Ge2N6SiZn3 (I-42m) was studied in ML-GW (G0W0 from r2SCAN), where its predicted band gap equals 3.7 eV.
ferroelectric AsH2O4Rb was studied in ML-HSE06 hybrid DFT, where its predicted band gap equals 6.1 eV.
Within ML-HSE06 hybrid DFT, GaGdTe2 (Pmc21) is found to have a predicted band gap of 0.4 eV.
Within ML-HSEsol, I6Na2Zr (P42/mnm) is found to have a predicted band gap of 2.5 eV.